K2AcPuS4 (space group P2/m) by ML-r²SCAN+rVV10 shifted to the HSE06 gap => estimated E_onset − Eg 0.234 eV
Sc6SiS5(001) surface (space group C2/m) by ML-DFT (r2SCAN) => isotropic surface stress f (tensile positive) 0.55 N/m
Au32H28Na2F2Gd2O4 (space group P-1) by ML-r²SCAN+rVV10 shifted to the HSE06 gap => estimated E_onset − Eg 0.398 eV
Ba2Mg3PdSn4 (space group P-4m2) by ML-DFT (r2SCAN) => imaginary part of the interband dielectric function at 3 eV 13.6
NiTeSe3 (space group C2/m) by ML-DFT (r2SCAN) => longitudinal wave speed cL 2.87 km/s
Pa2Ge7Se12Br2Cl16 (space group P-1) by ML-r²SCAN+SOC => spin splitting ΔEVB 0.00 meV
Ba2Gd(BO3)2I (space group P21/m) by ML-r²SCAN and HSE06 => optical reflectivity at photon energies below Eg 0.080
MgV3As3O14 (space group Cc) by ML-r²SCAN+U => glass limit of κ_lat 1.39 W/mK
BaAg2GeSe4 (space group I222), B substitutional on Ge (B(Ge)) by ML-hybrid DFT (HSE06) (remark: further charges may be stable) => (0/1-) thermodynamic transition level below the conduction band edge 0.84 eV
barium aluminum niobate (Ba2AlNbO6) (space group Fm-3m) by ML-r²SCAN+U shifted to the HSE06 gap => estimated E_onset − Eg 0.201 eV
Sc4Ca3 (space group P6/mmm) by ML-DFT (r2SCAN) => −Re(ε)/Im(ε) at a wavelength of 633 nm 0.59
MgZnSe2 (space group P-4m2) by ML-HSEsol, of the electrons alone, at long wavelengths => double refraction 0.015
Yb2Cu2Si3 (space group Cmcm) by ML-DFT (r2SCAN) => Debye temperature θD 374 K
Na2Ni2TeO6 (space group C2/m) by ML-r²SCAN+U => max. atomic moment 1.72 μ_B
Sc(NH3)2I3 (space group C2/c) by ML-r²SCAN+SOC => spin-splitting strength α in the conduction band 0.0000 eV Å
RhIrIn6 (space group Cmmm) by ML-DFT (r2SCAN) => imaginary part of the interband dielectric function at 3 eV 15.4
MgB2Te2S2 (space group R-3m) by ML-r²SCAN+rVV10 and r²SCAN => effective mass of the electron polaron 0.54 m_e
Al5As3S3 (space group Cm) by ML-DFT (r2SCAN) => phonon cutoff frequency 495 1/cm
TiRhGe (space group F-43m), for T = 300 K by ML-DFT (r2SCAN) => frequency at which the normalised accumulated lattice thermal conductivity reaches 90% 151 1/cm
PaWN3 (space group R3c) by ML-DFT (r2SCAN) => product of resistivity and electron mean free path along the most favourable axis 88 ×10⁻¹⁶ Ω m²
Pd3Ru2Sn (space group Cmmm) by ML-DFT (r2SCAN) => estimated band gap including spin-orbit coupling 0.00 eV
Li2NiGeS4 (space group Pc), for T = 300 K by ML-DFT (r2SCAN) => median speed of heat-carrying phonons 2.46 km/s
RbNi2Sb2 (space group C2/m) by ML-DFT (r2SCAN) => density ρ 5.86 g/cm3
Nd3MnCrS7 (space group P63) by ML-DFT (r2SCAN) => elastic constant C33 103 GPa